Please note that all values here are machine-learned estimates of the indicated method's results, not actual calculations or measurements. Some random noise has been added.

What does ML-predicted r2SCAN give for the bulk-to-interface transfer energy (dopant energy at the best interface site minus that in the semiconductor) of an interstitial Ni atom at the interface that Si3Ge(001) forms with amorphous Ta0.8B0.2O2.3 (remark: an idealized interface; a learned potential made the glass)? 0.1 eV.
We consider Nb occupying one Ge site immediately neighbouring the Ge vacancy in SiGe, ordered as zinc blende (the real alloy is random), for which the ML-predicted HSE06 pair stabilization energy (energy saved by combining two neutral defects into a neutral complex) is 2.4 eV.
[ML-predicted HSE06] The complex binding energy (sum of the two neutral formation energies minus that of the neutral pair) for the nearest-neighbour pair of the Mn interstitial and the P_As substitutional defect in AlAs (F-43m) is 0.51 eV.
The ML-predicted r2SCAN data give the solute segregation energy (energy with the dopant at its preferred interface site less that with it in the semiconductor) for IrGa on Si(111) with substitutional Mg at the interface (remark: an idealized interface) as -3.3 eV.
Based on ML-predicted HSE06, the pair binding energy (energy of the isolated neutral defects minus that of the neutral pair) for Sc on a host lattice site directly beside Bi at a site normally held by Si in silicon is estimated at 2.4 eV.
Using ML-predicted HSE06, we find that the binding energy (neutral pair relative to its separate neutral parts, positive if bound) for the Hf_Si substitutional defect paired with the Cl_i defect at nearest-neighbour distance in Si (Fd-3m) is 2.2 eV.
ML-predicted HSE06 | a single H atom replacing Ge and one W atom in place of a host Ge atom side by side in Ge (Fd-3m) | pairing energy (isolated neutral defects minus neutral pair, positive if bound) | 1.6 eV
ML-predicted HSE06 predicts the pair binding energy (neutral charge states, negative if unbound) for a complex of the Al adatom and the V_W defect at nearest-neighbour separation in monolayer WS2 to be 4.6 eV.
